Compound & Symmetry & Functional & Result \\
\hline
BiTi$_2$O$_4$ & Fd-3m, #227 & ML-DFT (r2SCAN) & F$_{vib}$(1000 K) -258 meV atom⁻¹ \\
Rb$_3$TaTe$_3$S & R3m, #160 & ML-r2SCAN+rVV10 and r2SCAN & effective e$_{33}$ along the optimum direction 0.13 C m⁻² \\